Estimates, from a fitted model

Each compound, then its ML-estimated linear expansion coefficient [10⁻⁶/K]
Zr0.8Cu0.2Te: 12.0
LaAl13: 16.9
Al4Ge4Pb2Cl2O23: 9.8
Mg3(LaO3)2: 11.7
Ca(AgS)2: 16.6
Y0.04Zn2.96Sb1.5Bi0.5: 16.4
V5GeB2: 8.6
V0.08Ta0.92: 7.1
rhodium monoboride (RhB): 8.5
calcium perrhenate (CaRe2O8): 16.9
Mn0.77Zn0.23O: 10.2
Y0.7391Yb0.0389Lu0.219Nd0.003VO4: 4.4
Rb4Ti3Te14: 28.1
HfAlPt2: 10.3
MgAg2Se2: 17.9
NaFe(CrO4)2: 15.7